Machine-learning estimates, not calculations

film of antifluorite potassium sulfide (110) on cubic copper niobium sulfide (110) by ML-r2SCAN+rVV10 → work of separation (WoS) 1.2 J/m2
film of cubic niobium carbide (100) on orthorhombic indium(I) bromide (110) by ML-r2SCAN+rVV10 (remark: this method failed a lab check: work of separation) → work of separation (WoS) 0.6 J/m2
film of hexagonal Mn5Ge3 (10-10) on tetragonal Sr4As2O (001) by ML-r2SCAN+rVV10 (remark: this method failed a lab check: work of separation) → work of separation (WoS) 0.9 J/m2
film of CsCl-type TbMg (100) on kesterite-type CZTS (001) by ML-r2SCAN+rVV10 (remark: this method failed a lab check: work of separation) → work of separation (WoS) 3.6 J/m2
film of enargite-type copper selenophosphate (010) on rhombohedral RbLaSe2 (0001) by ML-r2SCAN+rVV10 → work of separation (WoS) 0.3 J/m2
film of cubic trivanadium silicide (100) on cubic MgPd (110) by ML-r2SCAN+rVV10 → work of separation (WoS) 3 J/m2
film of cubic sodium fluoride (100) on half-Heusler NdPdBi (100) by ML-r2SCAN+rVV10 → work of separation (WoS) 0.5 J/m2
film of B1 cadmium oxide (100) on tetragonal Ca4Sb2O (001) by ML-r2SCAN+rVV10 → work of separation (WoS) 1.1 J/m2
film of hexagonal Nb5N6 (0001) on hexagonal beryllium oxide (10-10) by ML-r2SCAN+rVV10 (remark: this method failed a lab check: work of separation) → work of separation (WoS) 1.8 J/m2
film of trigonal Co2AlSi2 (01-11) on CsCl-type TbMg (100) by ML-r2SCAN+rVV10 → work of separation (WoS) 3.1 J/m2
osmium (0001) coating on molybdenum monocarbide (10−11) by ML-r2SCAN+rVV10 (remark: this method has passed no lab check, and failed one on pairs that react) → interfacial cleavage energy 4.8 J/m2
Pm-3m YbHg(110) on Pnnm InS(010) by ML-r2SCAN+rVV10 (remark: this method failed a lab check: work of separation) → work of separation (WoS) 1.9 J/m2